ML-DFT-r2SCAN gives Ti42Al3Sn9Mo4 (#63) a plasma energy ħω_p of 1.45 eV. ML-DFT-r2SCAN gives a-As0.48Te0.47Ge0.05 (remark: a learned potential made the glass) a zero-frequency dielectric constant of 22.6.